Surrogate-model predictions

* theta-Al2O3, single Sn atom replacing Al in the first coordination shell of the C-on-O substitution: ML-predicted HSE06 binding energy of the pair in charge state +3 -0.45 eV
* rutile SnO2, Hf on Sn's site next to Sb on Sn's site: estimated HSE06 charge-conserving binding energy for Hf_Sn(0) + Sb_Sn(+1) → Hf_Sn–Sb_Sn(+1) 0.07 eV
* AlN (P63mc), Cl on N moving with a neighbouring V_N, q = +3, wurtzite: ML-estimated HSE06 rate-limiting migration barrier 4.62 eV
* m-ZrO2, Ba_Zr-Sn_Zr complex: estimated HSE06 complex binding energy with E_F at mid-gap 0.38 eV
* rutile TiO2, interstitial C next to interstitial Cl: surrogate HSE06 binding energy with pair and constituents neutral 0.55 eV
* beta-Si3N4, Ca_Si-H_i complex: ML-predicted HSE06 (remark: shallow levels aren't counted) ε(0/-1) measured down from the conduction band edge 4.66 eV
* rhombohedral LaAlO3, As on La's site next to Sn on La's site: ML-HSE06 (remark: shallow levels aren't counted) thermodynamic +3/+1 level above the valence band 2.33 eV
* HfO2 (Pca21), first-neighbour pair formed by interstitial N and F substituting for O: ML-HSE06 (remark: shallow levels aren't counted) ε(+4/+3) referenced to the valence band edge 1.07 eV
* rutile GeO2, Ti_Ge-H_i complex: ML-HSE06 pair binding energy at total charge +1 0.09 eV
* ZB InP, interstitial Cr next to interstitial K: surrogate HSE06 defect-pair binding energy for Cr_i(+2) + K_i(+1) → Cr_i–K_i(+3) -0.42 eV
* wurtzite BeO, nearest-neighbor pair of a vacancy on the O site and S in place of one O atom: ML-predicted HSE06 (remark: shallow levels aren't counted) transition level above valence band (0/-2) 8.03 eV
* wurtzite GaN, complex of the Ni_i defect and an interstitial H atom at nearest-neighbour separation: estimated HSE06 neutral complex dissociation energy 0.7 eV
* bulk 2H-WSe2, F substituting for Se paired with interstitial C: ML-predicted HSE06 (remark: shallow levels aren't counted) thermodynamic charge transition level (+1/0) from the valence band 1.09 eV
* zinc-blende CdTe, Ga_Cd-Sr_Cd pair: ML-predicted HSE06 fixed-charge binding energy for Ga_Cd(+1) + Sr_Cd(0) → Ga_Cd–Sr_Cd(+1) 0.11 eV
* zinc-blende GaSb, H_i-Ni_i complex: ML-predicted HSE06 (remark: shallow levels aren't counted) location of ε(+1/-1) above the valence band edge 0.42 eV
* C-type Sc2O3, C replacing an O atom next to a Ge_Sc substitution: surrogate HSE06 binding energy at E_F = mid-gap 1.86 eV
* Ge, Si(i)(0), diamond-cubic: surrogate HSE06 migration enthalpy 0.66 eV
* crystalline InGaZnO4, with Ga and Zn ordered in rows, interstitial F beside substitutional Sc on the Ga sublattice: ML-estimated HSE06 binding energy (positive if they attract) (between neutral defects) 0.49 eV
* LiTaO3 (R3c), Re in interstitial configuration with charge +2, rhombohedral: ML-predicted HSE06 diffusion barrier 2.24 eV
* zinc-blende GaP, carbon substituting for phosphorus next to selenium at a phosphorus site: ML-estimated HSE06 binding energy (positive if they attract) (between neutral defects) 2.63 eV
* In0.5Ga0.5As, with In and Ga in alternate (001) planes (the real alloy is mostly random), nearest-neighbor pair of sodium replacing an indium atom and arsenic substituting for gallium: surrogate HSE06 binding energy with pair and constituents neutral 1.97 eV
* 2H-MoS2 (P63/mmc), complex of Si at a S site and Si in place of one S atom: estimated HSE06 (remark: shallow levels aren't counted) (-1/-2) level measured from the valence band maximum 1.28 eV
* GaAs (F-43m), interstitial niobium diffusion, zinc-blende, charge +2: ML-estimated r2SCAN migration barrier 1.74 eV
* 4H-SiC, nearest-neighbour configuration of the Cl_C substitutional defect and the Ga_C substitutional defect: surrogate HSE06 (remark: shallow levels aren't counted) transition level below conduction band (+1/0) 0.67 eV
* silicon, C_Si bound to a nearest-neighbour Si vacancy in the 0 charge state: ML-predicted HSE06 hopping barrier for long-range diffusion 2.74 eV
* MgO, Mg-site Mn with an adjacent Mg vacancy carrying total charge -2, rock-salt: ML-r2SCAN migration barrier 2.16 eV
* zinc-blende AlAs, Ta interstitial in the +2 charge state: estimated r2SCAN activation energy for migration 1.91 eV
* SiGe, ordered as zinc blende (the real alloy is random), complex of one Sn atom in place of a host Ge atom and an extra O atom between lattice sites at nearest-neighbour separation: ML-predicted HSE06 fixed-charge binding energy for Sn_Ge(0) + O_i(0) → Sn_Ge–O_i(0) 0.02 eV
* h-BN, nearest-neighbor pair of a magnesium atom occupying a boron site and carbon on the boron site: ML-estimated HSE06 binding energy for all-neutral constituents 3.73 eV
* WS2 (P63/mmc), Mo interstitial in the +3 charge state, bulk 2H: estimated r2SCAN hopping barrier for long-range diffusion 1.44 eV
* fluorite CaF2, one Na atom in an interstitial position directly beside the Co_i defect: surrogate HSE06 (remark: shallow levels aren't counted) CBM-referenced depth of ε(+2/+1) 2.91 eV
* bixbyite In2O3, 1NN complex of Hf occupying one In site with Be on the In sublattice: ML-predicted HSE06 fixed-charge binding energy (q = 0) 0.52 eV